Estimates, from a fitted model

Each compound, then its ML-estimated θ_D [K]
Ta20.4Si3.9Os5.529Ru0.171 = 312
NaGeRu2 = 337
niobium selenide Nb2Se5 = 216
NdPdC2 = 375
BaSi2(NO4)2 (Pnma, orthorhombic) = 353
RbCO2Cl4 = 149
AlCoCu4Ag3Pd9 = 282
praseodymium mercury arsenide PrHg2As2 = 189
YFe4As2 = 324
Ba0.92Ni4Sb3.41Sn8.59 = 259
HfSbPt = 223
Te1.68MoSe0.32 (P2_1/m, monoclinic) = 175
barium bismuth sulfide BaBiS = 155
Si3Pd25Cu = 282
cesium aluminum gallium germanide Cs14Al0.9Ga0.1Ge16 = 133
praseodymium iron germanide PrFeGe3 = 302
O4TeZn = 474
Y3MgCd3Cu12Pt3 = 276
Ca0.294Mn0.006La1.25Ba1.45Cu3O6.4 (P4/mmm, tetragonal) = 383
tantalum iridium silicide TaIr2Si2 (Cc, monoclinic) = 265
Li2GePd3 = 250
Gd-In-Ag-Rh compound GdIn0.8Ag0.2Rh = 211
Y-Ir-In compound Y5Ir2In4 = 248
MnSe1.97S0.03 = 256
strontium thallium ruthenium oxide Sr2TlRuO6 = 345
N3Na2Si = 559
lanthanum copper gallium antimonide LaCu0.7469Ga0.2231Sb2 = 249
hafnium iron nitride Hf4Fe2N = 298
titanium germanide Ti3Ge = 375
aluminum copper antimonide AlCu2Sb = 274
Rb-Ni-Fe compound RbNiFe = 162
Sr2CuTe0.62W0.38O6 = 398